Approximate values from a learned model for known or invented materials (not first-principles results):

When Cu2AlCl6 [P-1] is calculated with ML-r2SCAN+U, the vibrational energy at 0 K is 34.0 meV/atom.

When YScBi2Te2O12 [Cm] is calculated with ML-DFT (r2SCAN), the vibrational energy at 0 K is 64.9 meV/atom.

When Mn3YRhO6 [R-3c] is calculated with ML-DFT (r2SCAN), the vibrational energy at 0 K is 58.8 meV/atom.

When BaZn(CS3)F2 [P63/m] is calculated with ML-DFT (r2SCAN), the vibrational energy at 0 K is 52.7 meV/atom.

When La3MnGaS7 [P63] is calculated with ML-DFT (r2SCAN), the vibrational energy at 0 K is 34.4 meV/atom.

When Y8Mg2Pb2S2O7 [P1] is calculated with ML-r2SCAN+rVV10, the vibrational energy at 0 K is 45.2 meV/atom.

When BaPaTaO6 [P-31c] is calculated with ML-DFT (r2SCAN), the vibrational energy at 0 K is 58.3 meV/atom.

We ran ML-r2SCAN+U on SrMnF4 [Cmc21] and found that its vibrational energy at 0 K is 41.2 meV/atom.